All results below come from a machine-learned surrogate that estimates what the named method would give; none is a calculation or measurement. Some random noise has been added.

We consider an interface between amorphous SrO and SiGe(001) containing a single Li interstitial (remark: an idealized interface; a learned potential made the glass), for which the ML-predicted r2SCAN best-site segregation energy (interface minus semiconductor interior) is about -1.85 eV.
ML-predicted HSE06 puts the pairwise binding energy for a complex of one C atom in place of a host Te atom and Nb at a site normally held by Zn at nearest-neighbour separation in ZnTe (F-43m) (remark: all defects neutral) at 3.3 eV.
Q: What is the ML-predicted r2SCAN energy of segregation (dopant at the optimal interface site minus dopant in the semiconductor) for the HfW2/Si(110) heterointerface hosting an interstitial B atom (remark: an idealized interface)? A: about -3.7 eV.
Within ML-predicted HSE06, the association energy (energy released on pairing, with all species neutral) for one S atom in an interstitial position and the Sc_Si substitutional defect on neighbouring sites in 3C-SiC comes to about 1.6 eV.
For an adsorbed F atom paired with an extra C atom on the monolayer at nearest-neighbour distance in monolayer MoSe2, the ML-predicted HSE06 pair binding energy (energy of the isolated neutral defects minus that of the neutral pair) is 0.97 eV.
Applied to the 1NN complex of a single Be atom replacing Ga with a vacant Ga site in In0.5Ga0.5As, with In and Ga in alternate (001) planes (the real alloy is mostly random), ML-predicted HSE06 gives the pair stabilization energy (energy saved by combining two neutral defects into a neutral complex) as 0.13 eV.
Using ML-predicted HSE06, we find that the binding energy for one Na atom in place of a host Te atom in the first coordination shell of Ge at a site normally held by Te in monolayer MoTe2 (remark: all defects neutral) is 0.8 eV.
The ML-predicted r2SCAN data give the interfacial dopant segregation energy for the IrSi/Si(110) interface with an extra W atom between lattice sites (remark: an idealized interface) as -1.3 eV.
The ML-predicted HSE06 result for the defect-defect binding energy of the nearest-neighbour configuration of a vacancy left by a missing Ge atom and one Br atom in place of a host O atom in GeO2 (P3121) (remark: all defects neutral) is 6.27 eV.
Entry for Cr(110) deposited over 1/2 ML of N on Ni2Si(100) (Co2Si structure) (remark: not checked against measurements): ML-predicted r2SCAN relaxed film-substrate work of separation = 1.8 J/m2.
This section concerns interstitial Hf in the interfacial region of amorphous Al2Ti2O7/Si(001) (remark: an idealized interface; a learned potential made the glass), whose interfacial segregation energy (energy at the preferred interface site, taking the semiconductor interior as zero) in ML-predicted r2SCAN is about -2.1 eV.
